tetragonal Ga2MgN4Si (space group I-42m), point defect Al_Mg | ML-r2SCAN with HSE06 band edges (remark: further charges may be stable) | (0/+) CTL above the VBM 4.17 eV